Neural-network predictions for possibly hypothetical materials

orthorhombic Ba₂ZnAs₂(110) covered by hexagonal Ba₄Ta₂O₉(0001); ML-r2SCAN+rVV10 with HSE06 band edges; valence offset (film less substrate) -3.6 eV
MgLiBrCl₂ in P3̄; ML-HSE06 hybrid DFT; electronic permittivity 2.9